Mn3Si3As4P2O18 [I4mm, No. 107] was studied in ML-r2SCAN+U, where its predicted energy band gap equals 3.27 eV.

the Be3Ti/a-Al2O3 interface was studied in ML-r2SCAN (remark: a learned potential made the glass; this method failed a lab check), where its eWF equals 3.76 eV.

Bi (01-12)/GaTe monolayer was studied in ML-r2SCAN+rVV10, where its unrelaxed work of adhesion equals 0.28 J/m².

Within ML-HSE06, YNbPd2Sn2 [Pmn21] is found to have a predicted energy band gap of 0.52 eV.

a Pb (111)/ThO2 (111) (fluorite structure) stack was studied in ML-r2SCAN+rVV10 with HSE06 band edges, where its n-type Schottky barrier equals 2.51 eV.

a (01-18)-oriented Sr3Bi2Se6 surface [R-3m, No. 166] was studied in ML-r2SCAN+rVV10, where its VBM depth below vacuum equals 4.77 eV.

Within ML-r2SCAN, a (110)-oriented Hf4Au3Na2K3O12 surface [C2/m, No. 12] is found to have a specific surface energy of 0.86 J/m².

a-In37Si33S30 was studied in ML-r2SCAN+rVV10 (remark: a learned potential made the glass), where its gravimetric density equals 4.42 g/cc.

Sn on Bi's site in AgBiSeCl2 [Cmcm] (in the growth that favours it most) was studied in ML-r2SCAN with HSE06 band edges (remark: further charges may be stable), where its defect formation energy at mid-gap equals 0.17 eV.

Within ML-r2SCAN+rVV10, Rh(001) on Ti-ended Ti3SiC2(0001) (312 MAX structure) (remark: this method failed a lab check) is found to have a W_sep of 6.29 J/m².

tetragonal Ta2Ni (211)/cubic GaP (111)A, lattice match 2 was studied in ML-r2SCAN+rVV10 (remark: this method failed a lab check), where its W_sep equals 3.44 J/m².

a PbTi0.25Hf0.75O3/CaGe0.25Hf0.75O3 heterostructure grown on CaSnO3(001) was studied in an ML model of a dielectric-dependent hybrid + spin-orbit coupling (remark: this method failed a lab check), where its valence band offset Ev(first layer) − Ev(second layer) equals 1.35 eV.